Please note that all values here are machine-learned estimates of the indicated method's results, not actual calculations or measurements. Some random noise has been added.

The estimated HSE06 value of the pair binding energy (neutral pair from neutral constituents, energy released on pairing) for interstitial F neighboring an In substitutional on Ti (F(i)–In(Ti)) in anatase (titanium(IV) oxide) is about 1.1 eV.
We report the estimated HSE06 neutral binding energy (referenced to the two isolated neutral defects, positive if pairing is favoured) for the nearest-neighbour pair of P occupying one Se site and O at a site normally held by Se in WSe₂ monolayer as 0.2 eV.
With the estimated r2SCAN+rVV10 functional, the work of adhesion (energy per area to part the interface into relaxed surfaces, leaving the impurity where the energy is lower) for Pd(111) deposited over Cl at 13.0 atoms per nm² on orthorhombic perovskite-type SrSnO₃(001) (remark: this method failed a lab check: a work of adhesion's change between two substrates) works out to 1.3 J/m2.
The pair binding energy (energy released on pairing) for neutral pair from neutral constituents for an Al substitutional adjacent to a Li substitutional in diamond cubic Si, according to estimated HSE06, is 1.4 eV.
For the S interstitial located at the Ge(110)/Pt boundary (remark: an idealized interface), estimated r2SCAN gives the interface segregation energy (lowest-energy interface site minus semiconductor bulk site) as -3.2 eV.
When the titanium-lithium pair (Ti_Si–Li_i) in β-silicon nitride is treated with estimated HSE06, the binding energy of the complex (neutral defects, energy released on pairing) is 0.8 eV.
For Rh₂Si (Co2Si type) on Si(110) with Be on the Si sublattice at the interface (remark: an idealized interface), estimated r2SCAN gives the best-site segregation energy (interface minus semiconductor interior) as -2.1 eV.
Applied to substitutional Se on the Si site at the Si(111) face beneath a layer of NbPt₂ (remark: an idealized interface), estimated r2SCAN gives the segregation energy as -1.5 eV.
According to estimated HSE06, the total vacancy-dopant binding energy for a vacancy decorated with two Si and one Bi on adjacent substitutional sites in diamond-cubic Ge (Fd-3m) (remark: all defects neutral) equals 2.0 eV.
Within estimated r2SCAN, the segregation energy (minimum dopant energy over interface sites minus its energy within the semiconductor) for one Au atom in an interstitial position at the Cd (hcp)/Ge(100) interface (remark: an idealized interface) comes to about -2.71 eV.
Here the binding energy of the complex (neutral pair from neutral constituents, positive = bound) for a vacancy of C next to Co on Si's site in 4H-SiC (P63mc) is given by estimated HSE06 as 3.9 eV.
Next is the Au(111)-on-Co2Si-type Ni₂Si(210) interface carrying 13.7 atoms/nm² of B (remark: this method has passed no lab check, and failed one on pairs that react), where estimated r2SCAN+rVV10 puts the work of adhesion (energy per area to part the interface into relaxed surfaces, leaving the impurity where the energy is lower) at 2.05 J/m2.
Estimated HSE06 puts the binding energy of the complex (neutral pair from neutral constituents, isolated defects minus complex) for the Al_{i}–Na_{Si} complex in zircon-type ZrSiO4 at 9.4 eV.
Our estimated r2SCAN estimate of the relaxed separation energy per unit area for In(101) in contact with X1 oxyorthosilicate-type La₂SiO₅(1̄01) across an interface containing 0.57 ML of N (remark: not checked against measurements) is 0.58 J/m2.
At the estimated HSE06 level, the binding energy (positive if they attract) (between neutral defects) for the H–N complex (H$_{i}$–N$_{Ge}$) in zincblende Si$_{0.5}$Ge$_{0.5}$ (long-range-ordered alloy) is 2.5 eV.
Evaluating the binding energy (positive if they attract) (between neutral defects) for Bi on O's site next to Sb on O's site in monoclinic ZrO2 (P21/c) with estimated HSE06 gives 1.6 eV.
Checked the estimated r2SCAN relaxed work of separation (impurity left on the energetically preferred surface) for scheelite-type BaWO₄(001) coated with Au(111), with S at 9.5 atoms per nm² at the boundary (remark: not checked against measurements) and got 0.1 J/m2.
For reference, the estimated r2SCAN+rVV10 impurity-modified work of separation for Au(001) on tugarinovite-type MoO₂(010) with S at a coverage of 0.55 ML between them (remark: this method has passed no lab check, and failed one on pairs that react) is 0.5 J/m2.
